glassy InGaSeS (atomic ratio In:Ga:Se:S = 18:4:7:71) / ML-r2SCAN+rVV10 (remark: a learned potential made the glass) / Young's modulus of elasticity 22.9 GPa
glassy Si–Al–O–N (29.1 at.% Si, 10.8 at.% Al, 31.9 at.% O and 28.3 at.% N) / ML-r2SCAN+rVV10 (remark: a learned potential made the glass) / Young's modulus of elasticity 168 GPa
amorphous Sn59Si21Mg20 oxide / ML-r2SCAN+rVV10 (remark: a learned potential made the glass) / Young's modulus of elasticity 112 GPa
amorphous Si55Ga30La15 oxide / ML-r2SCAN+rVV10 (remark: a learned potential made the glass) / Young's modulus of elasticity 71 GPa
glassy Hf₁₉.₉Lu₁₁.₇Si₂.₁Bi₁.₈O₆₄.₄ / ML-r2SCAN+rVV10 (remark: a learned potential made the glass) / Young's modulus of elasticity 127 GPa
amorphous Sn64W22Zn8In6 oxide / ML-r2SCAN+rVV10 (remark: a learned potential made the glass) / Young's modulus of elasticity 100 GPa
amorphous Fe-Zr-Co-B alloy (26 at.% Zr, 24 at.% Co and 14 at.% B, balance Fe) / ML-DFT (r2SCAN) (remark: a learned potential made the glass; the modulus is about 15% above a fully relaxed glass's) / Young's modulus of elasticity 128 GPa
glassy La₃₂.₆Si₄.₃Zr₁.₉O₆₁.₂ / ML-r2SCAN+rVV10 (remark: a learned potential made the glass) / Young's modulus of elasticity 81 GPa
glassy Si₁₉.₂B₉.₁Hf₆.₆O₆₅.₂ / ML-r2SCAN+rVV10 (remark: a learned potential made the glass) / Young's modulus of elasticity 59 GPa
amorphous Si59Zn35Al6 oxynitride with 50% N / ML-r2SCAN+rVV10 (remark: a learned potential made the glass) / Young's modulus of elasticity 138 GPa
amorphous Sn44Al35Si14Hf7 oxide / ML-r2SCAN+rVV10 (remark: a learned potential made the glass) / Young's modulus of elasticity 131 GPa
amorphous Ti40Si29N22Ba9 oxide / ML-r2SCAN+rVV10 (remark: a learned potential made the glass) / Young's modulus of elasticity 70 GPa